| crystal | symmetry | case | method | median τ of heat-carrying phonons [ps] |
|---|---|---|---|---|
| ordered ZnNa0.5Cs0.5F3 | Fm-3m, No. 225 | T = 300 K | ML-r2SCAN | 4.2 |